{"compound": "amorphous HfO₂ with a crystalline MoAlC₂ overlayer", "method": "ML-r²SCAN", "remark": "a learned potential made the glass", "unrelaxed work of separation [J/m2]": 2.4}
{"compound": "Ag4Ti7Ge6", "space_group": "Im-3m", "system": "Ge and Ti on each other's sites, charge: 0", "method": "ML-r²SCAN", "formation energy of a pair of neighbouring anti-site defects [eV]": 2.0}
{"compound": "Sc₂AlRu₂", "space_group": "Immm", "method": "ML-r²SCAN", "estimated E_gap [eV]": 0.0}
{"compound": "AlPd₃", "space_group": "Pm3̄m", "system": "(110) surface", "method": "ML-r²SCAN", "γ_surf [J/m2]": 1.7}
{"compound": "NiCuGaGe", "space_group": "Pmc2₁", "method": "ML-r²SCAN", "bulk modulus B [GPa]": 130}
{"compound": "two-layer IrSe₂ slab", "method": "ML-r²SCAN+rVV10", "remark": "this method failed a lab check", "ideal work of separation [J/m2]": 0.61}
{"compound": "MgWO₄", "space_group": "Cmcm", "system": "(151) surface", "method": "ML-r²SCAN+U", "γ_surf [J/m2]": 0.6}
{"compound": "CoSO₃", "space_group": "Pnma", "method": "ML-r²SCAN", "G-modulus [GPa]": 51}